Surrogate-model predictions

Task: estimate the ML-estimated HSE06 hybrid DFT result for the vacancy-iron pair (V_Al–Fe_Al) in corundum (Al2O3) (remark: shallow levels aren't counted).
Answer: (+/0) charge transition level below the CBM 7.14 eV

Q: What does ML-estimated HSE06 hybrid DFT give for Ba on Si's site next to In on Si's site in ZrSiO4 in I41/amd (remark: shallow levels aren't counted)?
A: The (+/0) charge transition level above the VBM is 0.86 eV.

Q: What does estimated HSE06 hybrid DFT give for interstitial C next to interstitial Fe in diamond cubic Si in Fd-3m (remark: shallow levels aren't counted)?
A: The (0/-) charge transition level above the VBM is 1.04 eV.

Q: What does surrogate HSE06 hybrid DFT give for the ruthenium-bromine pair (Ru_C–Br_C) in 4H-SiC?
A: The binding energy ((Br_C–Ru_C)^× formed from Br_C^• + Ru_C′, positive = bound) is 1.04 eV.

Q: What does ML-predicted HSE06 hybrid DFT give for Mn on B's site next to interstitial C in BN in F-43m?
A: The binding energy ((Mn_B–C_i)^•• formed from Mn_B^• + C_i^•, positive = bound) is 0.89 eV.

Q: What does ML-predicted HSE06 hybrid DFT give for the vacancy-phosphorus pair (V_Hf–P_Hf) in HfO2 in #29?
A: The binding energy ((P_Hf–V_Hf)′′′′′ formed from P_Hf′ + V_Hf′′′′, positive = bound) is 0.22 eV.

Task: estimate the surrogate HSE06 hybrid DFT result for Cd migration by the interstitial mechanism in Si3N4 in P63/m (β-phase, charge 0).
Answer: migration barrier 0.12 eV

Q: What does ML-predicted HSE06 hybrid DFT give for the indium-indium pair (In_Ge–In_Ge) in rutile GeO2 in #136?
A: The binding energy (Fermi level at the valence band maximum, positive = bound) is 0.53 eV.